Estimated by a model fitted to DFT

When the nearest-neighbour pair of a single Al atom replacing Ga and the Na-on-Ga substitution in zinc-blende GaAs is calculated with surrogate HSE06, the binding energy (Fermi level at the valence band's top) is 0.09 eV. We ran ML-r2SCAN on Ba in interstitial configuration with charge +2 in Si (diamond-cubic) and found that its hopping barrier for long-range diffusion is 1.29 eV. We ran estimated HSE06 on Ca in place of one Si atom beside Ca on the Si site in quartz (SiO2) (space group P3221) and found that its binding energy of the pair in charge state -2 is 1.41 eV. When Fe atom at an interstitial site [+2] in GeO2 (space group P42/mnm) (rutile) is calculated with ML-predicted r2SCAN, the energy barrier for diffusion (excluding formation) is 0.93 eV. When the first-neighbour pair formed by Li at a site normally held by Be and Si occupying one O site in wurtzite BeO is calculated with ML-predicted HSE06 (remark: shallow levels aren't counted), the transition level above valence band (-1/-2) is 5.64 eV. We ran estimated HSE06 on the nearest-neighbour pair of substitutional F on the O site and the Co interstitial in polar orthorhombic HfO2 (space group Pca21) and found that its neutral binding energy is 1.03 eV. When a sulfur atom occupying an oxygen site beside carbon replacing an oxygen atom in bixbyite In2O3 (space group Ia-3) is calculated with ML-HSE06, the pair binding energy (C_O(+4) + S_O(+2) → C_O–S_O(+6)) is -0.34 eV. When the nearest-neighbour pair of Mg substituting for In and a single Ga atom replacing In in zinc-blende InP is calculated with ML-HSE06, the binding energy for E_F pinned at the conduction band's bottom is -0.01 eV. When a chlorine atom at an interstitial site beside boron substituting for aluminum in θ-Al2O3 is calculated with ML-predicted HSE06, the fixed-charge binding energy (q = +1) is 1.12 eV. We ran ML-predicted HSE06 on an extra, interstitial O atom beside an extra, interstitial C atom in rutile TiO2 (space group P42/mnm) (remark: shallow levels aren't counted) and found that its ε(+2/0) above the valence band maximum is 2.29 eV. We ran surrogate HSE06 on a complex of Li substituting for La and the La vacancy in A-La2O3 and found that its binding energy (positive if they attract) (Fermi level at the conduction band's bottom) is -0.5 eV. We ran estimated HSE06 on the nearest-neighbour configuration of Mn at a site normally held by Al and substitutional Sc on the Al site in wurtzite AlN (space group P63mc) (remark: shallow levels aren't counted) and found that its thermodynamic charge transition level (0/-1) from the valence band is 2.34 eV. We ran estimated HSE06 on a vacant Zn site paired with an O interstitial in InGaZnO4 (space group P2/m) (an ordered alloy) (remark: shallow levels aren't counted) and found that its transition level above valence band (-1/-2) is 2.01 eV. We ran ML-HSE06 on Hf_B–V_B pair, q = 0 in zinc-blende BAs and found that its hopping barrier for long-range diffusion is 4.23 eV. We ran estimated HSE06 on the In_C-O_C pair in beta-SiC and found that its binding energy (positive if they attract) (In_C(0) + O_C(+2) → In_C–O_C(+2)) is 0.85 eV. When Na on Zn's site next to P on O's site in wurtzite ZnO is calculated with ML-HSE06 (remark: shallow levels aren't counted), the (+4/+2) level measured from the valence band maximum is 0.95 eV.